Formula; Functional; Remark; Separation work [J m⁻²]
P4̄m2 Si₃Ge(110) [diamond structure (100)] with a Pnma SrCaSn(001) overlayer; ML-r2SCAN+rVV10; this method failed a lab check; 1.61
Fm-3m Li2S(110) on Ia-3 Lu2O3(110); ML-r2SCAN+rVV10; this method failed a lab check; 1.22
R3̄ Ba₂BiSbO₆(112̄0) with a Pnma SrGd₂O₄(001) overlayer; ML-r2SCAN+rVV10; this method failed a lab check; 1.35
Pm3̄m ZrIr₃(111) with a P6₃/mmc Zn(0001) overlayer; ML-r2SCAN+rVV10; this method failed a lab check; 3.39
P4₂/mnm ZnSb₂O₆(100) with a Fm3̄m PbSe(100) overlayer; ML-r2SCAN+rVV10; this method failed a lab check; 0.64
I4/m Ta4N5(100) on R-3m PdCoO2(01-15); ML-r2SCAN+rVV10; this method failed a lab check; 3.19
F4̄3m LiZnP(110) with a Pnma Bi₂S₃(100) overlayer; ML-r2SCAN+rVV10; this method failed a lab check; 0.56
Fd3̄m Ge(110) with a Pnma Na₂S₅(011) overlayer; ML-r2SCAN+rVV10; this method failed a lab check; 0.74
Fm3̄m LiBr(100) with a Pm3̄m PrCd(100) overlayer; ML-r2SCAN+rVV10; this method failed a lab check; 0.51
P6/mmm LaGa₂(0001) with a R3̄c Al₂O₃(011̄2) overlayer; ML-r2SCAN+rVV10; this method failed a lab check; 1.62
P4₁2₁2 SiO₂(100) with an I4₁/amd YSi₂(103) overlayer; ML-r2SCAN+rVV10; this method failed a lab check; 2.06
R3̄m Sr₂NI(101̄4) with a C2/m Nb₆C₅(111̄) overlayer; ML-r2SCAN+rVV10; this method failed a lab check; 1.52
Pnma Bi₂S₃(100) with a Fm3̄m TiC(100) overlayer; ML-r2SCAN+rVV10; this method failed a lab check; 0.51
C2/c Lu₂SiO₅(101̄) with a Fm3̄m Ir(111) overlayer; ML-r2SCAN+rVV10; this method failed a lab check; 1.23
Pbcn Rh₂O₃(100) with a P4̄2₁m BaS₃(100) overlayer; ML-r2SCAN+rVV10; this method failed a lab check; 1.51
Fm3̄m CaF₂(110) with a Pnma GdGaO₃(001) overlayer, coincidence cell 2; ML-r2SCAN+rVV10; this method failed a lab check; 1.18
Pmc2₁ AlGaN₂(010) [wurtzite (10-10)] with a Fm3̄m CaF₂(110) overlayer, coincidence cell 2; ML-r2SCAN+rVV10; this method failed a lab check; 1.02
R3̄m Sr₂NBr(101̄1) with a Pm3̄m RuAl(111) overlayer, coincidence cell 2; ML-r2SCAN+rVV10; this method failed a lab check; 1.29
I4̄2d SiO₂(100) with a Pm3̄n Nb₃Sn(100) overlayer, coincidence cell 3; ML-r2SCAN+rVV10; this method failed a lab check; 2.71
Pnma GdAlO₃(001) with a Fm3̄m Fe₃Si(110) overlayer; ML-r2SCAN+rVV10; this method failed a lab check; 1.69
Fm-3m BaSe(100) on Pm-3n W(100); ML-r2SCAN+rVV10; this method failed a lab check; 1.56
P6₃/mmc V₂AlC(0001) with a Fm3̄m Al(110) overlayer; ML-r2SCAN+rVV10; this method failed a lab check; 4.06
P6₃/mmc Mg(0001) with an I4/m Hf₅Te₄(110) overlayer; ML-r2SCAN+rVV10; this method failed a lab check; 0.88
P4/nmm LaSF(001) with a R3̄m Bi(011̄5) overlayer; ML-r2SCAN+rVV10; this method failed a lab check; 0.35
R3̄m RbTbSe₂(101̄1) with an I4̄3d Y₂C₃(110) overlayer; ML-r2SCAN+rVV10; this method failed a lab check; 0.89
I4/mmm Ba₄P₂O(110) with a Pbam Ru₅Si₃(010) overlayer; ML-r2SCAN+rVV10; this method failed a lab check; 1.45
Fm-3m MgSe(100) on R-3m Ca2AsI(10-14); ML-r2SCAN+rVV10; this method failed a lab check; 0.62
Fm-3m TaN(100) on I-43m Li3NbO4(110); ML-r2SCAN+rVV10; this method failed a lab check; 1.25
Pnma TiSi(001) with an I4/mcm CuAl₂(101) overlayer; ML-r2SCAN+rVV10; this method failed a lab check; 2.52
Cmc2₁ BaMgF₄(010) with a Pm3̄m FeRh(100) overlayer; ML-r2SCAN+rVV10; this method failed a lab check; 0.67
Ia3̄ Gd₂O₃(110) with a Cmcm ZrSi₂(010) overlayer; ML-r2SCAN+rVV10; this method failed a lab check; 1.70
R3̄m NaHF₂(112̄0) with a P3̄m1 Sb₂Te(0001) overlayer, coincidence cell 2; ML-r2SCAN+rVV10; this method failed a lab check; 0.17